Estimated by a model fitted to DFT

GaP(110) on K₂Pt(110) | ML-r2SCAN+rVV10 | interfacial work of separation: 0.96 J m-2
P63/mmc Ta2GaC(0001) on Pm-3m LaMg(110) | ML-r2SCAN+rVV10 | interfacial work of separation: 3.06 J m-2
CrSb(0001) on MoSi₂(001) | ML-r2SCAN+rVV10 | interfacial work of separation: 2.47 J m-2
NbRh₃(100) on SrGa₄(112) | ML-r2SCAN+rVV10 | interfacial work of separation: 3.63 J m-2